Read every value below as a machine-learned estimate of what the stated method would give, not as a calculation or measurement. Some random noise has been added.

Evaluating the relaxed work of adhesion for a layer of TiAl(101) on a substrate of YF3(010) with F at an areal density of 7.2 nm^-2 sandwiched between them (remark: not checked against measurements) with ML-estimated r2SCAN gives about 0.4 J/m^2.
For the binding energy Eb (neutral defects, energy cost of separating the pair) for V_Sc–Y_Sc in cubic scandium oxide (Ia-3, #206), the ML-estimated HSE06 value is about 0.0 eV.
We report the ML-estimated r2SCAN segregation energy (dopant energy at the best interface site minus that inside the semiconductor) for a single Cl interstitial at the buried interface of Ru-covered Si(110) (remark: an idealized interface) as -2.2 eV.
We consider the Pb(111)/B-terminated TaB2(0001) junction incorporating 4.0e14 atoms/cm² of H (remark: not checked against measurements), for which the ML-estimated r2SCAN relaxed separation energy per unit area is 0.4 J/m^2.
For the segregation energy (best interface site versus semiconductor bulk, negative values favour pile-up) for the Pt_i defect at an interface site in the Y3Ge5/Si(111) stack (remark: an idealized interface), the ML-estimated r2SCAN value is -1.6 eV.
For the Cu(001)/ZrO2-terminated BaZrO3(001) junction incorporating 1.4e15 atoms/cm² of B (remark: not checked against measurements), the ML-estimated r2SCAN film-substrate work of separation (including relaxation, with the impurity remaining on the surface where it is more stable) is about 1.2 J/m^2.
For a vacancy of Mg next to Au on Mg's site in MgO (Fm-3m), we find the ML-estimated HSE06 binding energy (positive if they attract) (between neutral defects) to be 0.0 eV.
Based on ML-estimated r2SCAN, the work of separation after relaxation for Ag(111) deposited over 12.5 atoms of B per square nanometre on Ti5Si3(10-10) (remark: not checked against measurements) is estimated at 1.9 J/m^2.
Property: segregation energy per dopant atom; system: Sb substituting for Ge in the interfacial region of Re/Ge(001) (remark: an idealized interface); ML-estimated r2SCAN value: -1.01 eV.
Within the ML-estimated HSE06 approximation, the binding energy (neutral pair from neutral constituents, isolated defects minus complex) for a lithium-for-gallium substitution neighboring a molybdenum interstitial (Li<sub>Ga</sub>–Mo<sub>i</sub>) in gallium phosphide (GaP) takes the value 2.9 eV.
For a film of NiAl(110) on WB(112) with 0.20 ML of C at the interface (remark: this method has passed no lab check, and failed one on pairs that react), we find the ML-estimated r²SCAN+rVV10 relaxed film-substrate work of separation to be 3.0 J/m^2.
Entry for Pb(111) deposited over a sheet density of 1.1e15 C atoms per cm² on Pb-terminated PbTiO3(100) (remark: this method failed a lab check: a work of adhesion's change between two substrates): ML-estimated r²SCAN+rVV10 work of separation after relaxation = about 0.5 J/m^2.
If ML-estimated r²SCAN+rVV10 is used for an interface holding Cl at a dose of 6.3e14 cm^-2 between Ni(001) and O-terminated PtCoO2(0001) (remark: this method has passed no lab check, and failed one on pairs that react), the resulting relaxed film-substrate work of separation is 0.50 J/m^2.
According to ML-estimated HSE06, the pair binding energy (neutral pair from neutral constituents, energy cost of separating the pair) for Zn at an interstitial site next to Nb at an interstitial site (Zn$_{i}$–Nb$_{i}$) in α-germanium equals about 1.0 eV.
According to ML-estimated r²SCAN+rVV10, the interfacial work of separation (both surfaces relaxed, impurity retained by the one that binds it more strongly) for Sn(100) bonded to LiNbO3(11-20) with a sheet density of 8.2e14 B atoms per cm² in between (remark: this method failed a lab check: a work of adhesion's change between two substrates) equals about 0.68 J/m^2.
